Surrogate-model predictions

Compound	Theory	Remark	Work of separation [J/m^2]
VH₂(111)/AgCl(100) stack	surrogate r2SCAN+rVV10	this method failed a lab check: work of separation	0.71
CaMg₂As₂(0001)/hexagonal ZnS(0001)A [4H polytype] stack	surrogate r2SCAN+rVV10	-	0.49
ScPd₃(111)/orthorhombic BaTiO₃(100) stack	surrogate r2SCAN+rVV10	this method failed a lab check: work of separation	1.8
Pr₂O₂Te(103)/SrTiO₃(100) stack	surrogate r2SCAN+rVV10	-	1.4
PtGe₂(110)/InAs(100) stack	surrogate r2SCAN+rVV10	this method failed a lab check: work of separation	1.52
Cu₃TaTe₄(100)/Cu₂ZnSiTe₄(001) stack	surrogate r2SCAN+rVV10	-	0.82
TaP(101)/CsCuO(110) stack	surrogate r2SCAN+rVV10	this method failed a lab check: work of separation	0.75
Zr₅Si₃(101̄1)/TiSi₂(111) [Fddd] stack	surrogate r2SCAN+rVV10	-	3.11
ScB₂(112̄0)/NbGa₃(112) stack	surrogate r2SCAN+rVV10	-	3.3
Ti(101̄0)/BaZrN₂(001) stack	surrogate r2SCAN+rVV10	this method failed a lab check: work of separation	1.89
P6/mmm TaB2(10-11) on R-3m RbLaS2(10-14)	surrogate r2SCAN+rVV10	this method failed a lab check: work of separation	0.97
YCuS₂(001)/GeSe(100) stack	surrogate r2SCAN+rVV10	-	0.42
P6/mmm SrPd5(0001) on P42/mnm IrO2(110)	surrogate r2SCAN+rVV10	-	2.39
Sc₃InN(100)/CuInTe₂(001) stack	surrogate r2SCAN+rVV10	this method failed a lab check: work of separation	2.23
Immm Nb3B4(001) on Pm-3m TmMg(110)	surrogate r2SCAN+rVV10	-	3.39
Ti₅Al₂C₃(0001)/Al₄CO₄(110) stack	surrogate r2SCAN+rVV10	this method failed a lab check: work of separation	1.84
CdTe(110)/Ca₃AsN(100) stack	surrogate r2SCAN+rVV10	-	1.18
Sr(001) bonded to MoN(101̄0)	surrogate r2SCAN+rVV10	this method has passed no lab check, and failed one on pairs that react	1.86
Im-3m W(110) on Pnma BaSi2O5(100)	surrogate r2SCAN+rVV10	this method failed a lab check: work of separation	0.25
R-3m PtCoO2(0001) on R-3m NaLuS2(0001)	surrogate r2SCAN+rVV10	this method failed a lab check: work of separation	1.23
Al(111) bonded to LaScO₃(100)	surrogate r2SCAN+rVV10	this method failed a lab check: a work of adhesion's change between two substrates	1.27
Co₂AlSi₂(112̄0)/V₃Si(100) stack	surrogate r2SCAN+rVV10	-	4.23
Ca(111) bonded to tetragonal zirconia-structured HfO₂(001)	surrogate r2SCAN+rVV10	this method failed a lab check: a work of adhesion's change between two substrates	1.5
V(110)/Na(100) stack	surrogate r2SCAN+rVV10	-	1.2
NdB₆(111)/LiRhO₂(0001) stack	surrogate r2SCAN+rVV10	this method failed a lab check: work of separation	1.22
TiTc(111)/Si(100) stack	surrogate r2SCAN+rVV10	this method failed a lab check: work of separation	4.89
Zr₂Ni(211)/CoSn(101̄0) stack	surrogate r2SCAN+rVV10	-	3.74
Ta₂C(011̄1)/IrO₂(110) stack	surrogate r2SCAN+rVV10	-	3.82
RbSmSe₂(101̄4)/InTaO₄(110) stack	surrogate r2SCAN+rVV10	-	0.89
BaSiF₆(112̄0)/Fe₃Al₂Si₃(001) stack	surrogate r2SCAN+rVV10	-	0.7
Pt₂Si(100)/NbAu₂(101̄0) stack	surrogate r2SCAN+rVV10	-	4
HfTe₂(0001)/hexagonal MoTe₂(0001) stack	surrogate r2SCAN+rVV10	this method failed a lab check: work of separation	0.28